{"formula": "Hf₃Si₂ contact to 6H-SiC(000-1)", "xc": "ML-r²SCAN with HSE06 band edges", "remark": "this method failed a lab check", "electron barrier [eV]": 0.85}
{"formula": "Ni2Si on GaN(10-10)", "xc": "ML-r²SCAN with HSE06 band edges", "remark": "this method failed a lab check", "electron barrier [eV]": 0.95}
{"formula": "MgGa₂ contact to Si(100)", "xc": "ML-r²SCAN with HSE06 band edges", "remark": "this method failed a lab check", "electron barrier [eV]": 0.39}
{"formula": "MnSi contact to GaN(10-10)", "xc": "ML-r²SCAN with HSE06 band edges", "remark": "this method failed a lab check", "electron barrier [eV]": 0.83}
{"formula": "Hf contact to SiGe(110)", "xc": "ML-r²SCAN with HSE06 band edges", "remark": "this method failed a lab check", "electron barrier [eV]": 0.55}
{"formula": "RhSn₂ contact to Ge(111)", "xc": "ML-r²SCAN with HSE06 band edges", "remark": "this method failed a lab check", "electron barrier [eV]": 0.67}
{"formula": "TiB on ZnS(110)", "xc": "ML-r²SCAN with HSE06 band edges", "remark": "this method failed a lab check", "electron barrier [eV]": 1.14}
{"formula": "GdB6 on AlN(10-10)", "xc": "ML-r²SCAN with HSE06 band edges", "remark": "this method failed a lab check; 4f levels left out", "electron barrier [eV]": 2.33}
{"formula": "TaAl₃ contact to 6H-SiC(000-1)", "xc": "ML-r²SCAN with HSE06 band edges", "remark": "this method failed a lab check", "electron barrier [eV]": 2.04}
{"formula": "ZrRh₃ contact to SiGe(100)", "xc": "ML-r²SCAN with HSE06 band edges", "remark": "this method failed a lab check", "electron barrier [eV]": 0.69}
{"formula": "Ti₃SiC₂ contact to O-terminated diamond(100)", "xc": "ML-r²SCAN with HSE06 band edges", "remark": "this method failed a lab check", "electron barrier [eV]": 3.66}
{"formula": "HfRh3 on Ge(001)", "xc": "ML-r²SCAN with HSE06 band edges", "remark": "this method failed a lab check", "electron barrier [eV]": 0.59}
{"formula": "PdSn₄ contact to ZnO(000-1)", "xc": "ML-r²SCAN with HSE06 band edges", "remark": "this method failed a lab check", "electron barrier [eV]": 0.19}
{"formula": "Pd₂Si contact to diamond(100)", "xc": "ML-r²SCAN with HSE06 band edges", "remark": "this method failed a lab check", "electron barrier [eV]": 4.54}
{"formula": "Ni₂In₃ contact to AlSb(001)", "xc": "ML-r²SCAN with HSE06 band edges", "remark": "this method failed a lab check", "electron barrier [eV]": 0.96}
{"formula": "Y on ZnO(000-1)", "xc": "ML-r²SCAN with HSE06 band edges", "remark": "this method failed a lab check", "electron barrier [eV]": -0.06}